Formula, Space group, System, Functional, E_vac − E_VBM [eV]
KSr2YBr8, P2/m, (100) surface, ML-r2SCAN+D4, 7.19
Cu6I5Br, #8, (100) slab, ML-r2SCAN+rVV10, 5.04
Na5EuTaP4, Cc, (010) surface, ML-r2SCAN, 2.06
Sr5La6O14, #14, (110) slab, ML-r2SCAN, 4.08
Mg6Zr9N16, #12, (311) slab, ML-r2SCAN, 4.19
KGaTiO4, I-4, (211) surface, ML-r2SCAN, 6.11
Mg6NbO8, #148, (02-21) slab, ML-r2SCAN, 2.73
K2BaS12O12, #13, (110) slab, ML-r2SCAN, 6.05